# Values estimated by a neural network for known or invented materials (not simulated directly)

With ML-r2SCAN with HSE06 band edges, we obtain for LaC2 on Si(001) (remark: this method failed a lab check) a barrier height ΦBn of 0.23 eV.
Calculations on a cobalt substitutional on magnesium in Cs4Mg3H10 (Cmce) with ML-r2SCAN with HSE06 band edges (remark: further charges may be stable) yield a trap level Et − Ev (0/-) of 3.34 eV.
Calculations on Ti6C5Ga (P6_3/mmc) with ML-r²SCAN yield a bulk elastic modulus of 209 GPa.
Calculations on Ca0.77Zr0.15La0.04Mg0.04 glass with ML-r²SCAN (remark: a learned potential made the glass; the modulus is about 15% above a fully relaxed glass's) yield an elastic modulus (E) of 19.4 GPa.
With ML-r²SCAN, we obtain for Tb3Y3MoO12 (P-6m2) an average lattice thermal conductivity κL at 300 K without isotope scattering (Boltzmann transport equation, r2SCAN) of 3.3 W/(m K).
With ML-BEEF-vdW, on RPBE's structures, we obtain for the B2N (0001) surface (P-31m) a CO adsorption energy (BEEF-vdW) of -0.52 eV.
With ML-r²SCAN, we obtain for the interface between HfSi and InAlP2(110) an areal energy density of the interface of 0.80 J m-2.
Calculations on TaN(10-11) (P-62m) on a PbTe(100) substrate with ML-r2SCAN+rVV10 with HSE06 band edges (remark: this method failed a lab check) yield a barrier height ΦBn of -0.45 eV.
With ML-r2SCAN+rVV10, we obtain for AmTe2O5Br (I4/mmm) a predicted E_gap of 0.40 eV.
Calculations on the interface between LaPd3 and GaN(000-1) with ML-r2SCAN with HSE06 band edges (remark: this method failed a lab check) yield a barrier height ΦBn of 1.72 eV.
With ML-r2SCAN+rVV10, we obtain for the InBi15Br48 (100) surface (Cm) a surface energy per unit area of 0.16 J m-2.
Calculations on amorphous SiBNH (atomic ratio Si:B:N:H = 13:51:9:27, ρ = 2.345 g/cm³) with ML-r2SCAN+rVV10 (remark: a learned potential made the glass) yield a ΔEf of 0.01 eV/atom.
With ML-DD-RSH-CAM, we obtain for the nitrogen vacancy in CsRu(CN)3 (C2) (remark: further charges may be stable) a trap level Et − Ev (0/-) of 3.40 eV.
With ML-r2SCAN+rVV10, we obtain for amorphous indium tin gallium oxide (Sn/(In+Sn+Ga) = 0.35, Ga/(In+Sn+Ga) = 0.28) (remark: a learned potential made the glass) a mass density ρm of 6.41 g/cm3.
Calculations on P21/c SrNb2O6(011) on Fm-3m SrO(100) with ML-r2SCAN+rVV10 (remark: this method failed a lab check) yield a work of separation (WoS) of 0.98 J m-2.
Calculations on K6BeO4 (P6_3mc) with ML-r²SCAN yield a static dielectric constant of 8.2.